# Properties predicted by machine learning for known or invented materials

ML-r²SCAN run on Si₂As₂O₇ (P1̄) finished: E_g (r2SCAN, no SOC) = 5.11 eV
ML-r²SCAN run on ordered CdFeCu₂Te₃.₅Se₀.₅ (I4̄2m) finished: E_g (r2SCAN, no SOC) = 0.31 eV
ML-r²SCAN run on MgGa₂SeS₃ (P1) finished: E_g (r2SCAN, no SOC) = 3.01 eV
ML-r²SCAN run on LiAgInF₅ (C2/c) finished: E_g (r2SCAN, no SOC) = 2.60 eV
ML-r²SCAN run on CuPbF6 (Pnc2) finished: E_g (r2SCAN, no SOC) = 0.93 eV
ML-r²SCAN run on Cu₂O(SeO₃)₂ (Pba2) finished: E_g (r2SCAN, no SOC) = 0.47 eV
ML-r²SCAN run on Sr₂₁B₆N₂₀ (Pm) finished: E_g (r2SCAN, no SOC) = 1.11 eV
ML-r²SCAN run on AuAlTe (P2₁3) finished: E_g (r2SCAN, no SOC) = 0.50 eV
ML-r²SCAN run on TmB3O6 (C2) (remark: 4f levels left out) finished: E_g (r2SCAN, no SOC) = 5.80 eV
ML-r²SCAN run on PoV₂O₇ (Pa3̄) finished: E_g (r2SCAN, no SOC) = 2.75 eV
ML-r²SCAN run on monocalcium aluminate (C2/m) finished: E_g (r2SCAN, no SOC) = 5.07 eV
ML-r²SCAN run on barium thiosilicate (P2₁/m) finished: E_g (r2SCAN, no SOC) = 3.49 eV